Surrogate-model predictions

* calcium cyanamide (11-20) [R-3m]/iron diphosphide (101) [Pnnm] junction: ML-estimated r2SCAN+rVV10 work of separation 0.87 J/m²
* Al3Sc(111)/CuAl2-type ditantalum boride (101): ML-estimated r2SCAN+rVV10 (remark: this method has passed no lab check, and failed one on pairs that react) work of separation 3.73 J/m²
* P213 CoSi(111) on P-3m1 MgCl2(0001): ML-estimated r2SCAN+rVV10 (remark: this method failed a lab check: work of separation) work of separation 0.67 J/m²
* thallium bismuth telluride (10-14) [R-3m]/YNiSb(100) [F-43m] junction: ML-estimated r2SCAN+rVV10 work of separation 1.59 J/m²
* rubidium hexachloroplumbate (110) [Fm-3m]/zinc thioaluminate (110) [Fd-3m] junction: ML-estimated r2SCAN+rVV10 work of separation 0.64 J/m²
* CuAu(101) [P4/mmm]/antimony triiodide (0001) [R-3] junction: ML-estimated r2SCAN+rVV10 (remark: this method failed a lab check: work of separation) work of separation 0.59 J/m²
* Ti3AlC(100) [Pm-3m]/palladium diarsenide (100) [Pa-3] junction: ML-estimated r2SCAN+rVV10 work of separation 2.97 J/m²
* terbium monotelluride (100) [Fm-3m]/CoSn(0001) [P6/mmm] junction: ML-estimated r2SCAN+rVV10 work of separation 1.87 J/m²
* Cu2CdSiSe4(010) [Pmn21]/sodium yttrium sulfide (0001) [R-3m] junction: ML-estimated r2SCAN+rVV10 work of separation 0.39 J/m²
* magnesium stannide (110) [Fm-3m]/ruthenium monosilicide (100) [P213] junction: ML-estimated r2SCAN+rVV10 work of separation 2.03 J/m²
* Ti2AlN(0001) [P63/mmc]/molybdenum disilicide (110) [I4/mmm] junction: ML-estimated r2SCAN+rVV10 work of separation 5.06 J/m²
* YGe(001) [Cmcm]/barium stannate (110) [Pm-3m] junction: ML-estimated r2SCAN+rVV10 (remark: this method failed a lab check: work of separation) work of separation 2.13 J/m²
* Pmc21 AlGaN2(010) [wurtzite (10-10)] on Cmcm CaPtO3(010): ML-estimated r2SCAN+rVV10 work of separation 1.21 J/m²
* ruthenium dioxide (100) [P42/mnm]/PbTi3O7(100) [P21/m] junction: ML-estimated r2SCAN+rVV10 (remark: this method failed a lab check: work of separation) work of separation 0.51 J/m²
* dimolybdenum carbide (111) [Pbcn]/strontium(10-10) [P63/mmc] junction: ML-estimated r2SCAN+rVV10 work of separation 2.26 J/m²
* rhodium(110) [Fm-3m]/SRO(100) [Pnma] junction: ML-estimated r2SCAN+rVV10 work of separation 2.59 J/m²